formula; space group; case; method; remark; result
tetragonal FeCdMg₃₀O₃₂; P4/mmm; -; ML-r2SCAN+U and HSE06; -; optical dielectric constant 3.08
La2Zn7Ga3; P2/m; -; ML-DFT-r2SCAN; -; plasma energy 4.49 eV
Sm9Nb3Ga2Ni3O27; P-1; Ni migration by the interstitial mechanism, charge: 2, path: the easiest; ML-HSE06 on a learned potential's paths; -; barrier height for migration 1.43 eV
orthorhombic HfRbAsS; Pmmn; -; ML-DFT-r2SCAN; -; formation energy -1.35 eV atom⁻¹
amorphous In32Ta68; -; -; ML-r2SCAN with HSE06's shift; "a learned potential made the glass; this method failed a lab check"; estimated E_Tauc 2.42 eV
tetragonal RbCsH₂S₂; I4/m; -; ML-DFT-r2SCAN; without LO-TO splitting; highest optical phonon frequency at Γ 2417 cm^-1
tetragonal SrNp₂F₁₂; P-4m2; -; ML-r2SCAN+rVV10; -; compression modulus 40.8 GPa
trigonal Tm₂O₂CN₂; P-3m1; -; ML-DFT-r2SCAN; without LO-TO splitting; highest optical phonon frequency at Γ 2170 cm^-1
α-Th(100)/orthorhombic Si₂CN₄(100); -; -; ML-r2SCAN+rVV10 with HSE06 band edges; this method failed a lab check; electron injection barrier 2.45 eV
monoclinic TaYO₄; P2/c; Cl_O defect; ML-r2SCAN with HSE06 band edges; further charges may be stable; (+1/0) thermodynamic transition level above the valence band edge 4.64 eV
a-PbO-TiO₂-Nb₂O₅ (40.2 mol% TiO₂ and 5.8 mol% Nb₂O₅, balance PbO); -; -; ML-r2SCAN+rVV10; a learned potential made the glass; modulus of elasticity 48.6 GPa
monolayer arsenene on ZrTe2; -; -; ML-r2SCAN+rVV10; -; unrelaxed work of separation W_sep 0.24 J/m²
orthorhombic Ag₂Al₂Zr₂S₇O; Imma; S_Ag defect; ML-DFT-HSE06; further charges may be stable; (0/-1) thermodynamic transition level above the valence band edge 0.76 eV
monoclinic C₉H₁₁N₃O₄; P2₁; -; an ML model of a calculation of effective masses (r2SCAN on HSE06's structure, without spin-orbit coupling); -; mean hole effective mass m_h* 8.9 m₀
rhombohedral YCsS₂ (10-14); R-3m; -; ML-r2SCAN+rVV10; -; ionization potential 4.52 eV
Te dissolved in Mo at 550 K; -; -; ML-DFT-r2SCAN; -; ΔG_seg (bulk → GB) -1.37 eV